Estimates for ideal, clean interfaces

| crystal | functional | work of separation per unit area [J m⁻²] |
|---|---|---|
| tetragonal BiOF (001) covered by trigonal CaSb2O6 (10-12) | ML-predicted r2SCAN+rVV10 | 0.77 |